Learned estimates of DFT results

crystal  symmetry  method  plasma frequency [eV]
vanadium ruthenium germanide V4Ru5Ge  P4/mmm  ML-r2SCAN  3.8
B4TiSb5  I4/mmm  ML-r2SCAN  3.6